Properties predicted by machine learning for possibly hypothetical materials (not simulated directly):

According to ML-r2SCAN+rVV10 with HSE06 band edges, cubic BeSe (110) on a cubic NaBr (100) substrate has a valence band offset of BeSe with respect to NaBr of 1.31 eV.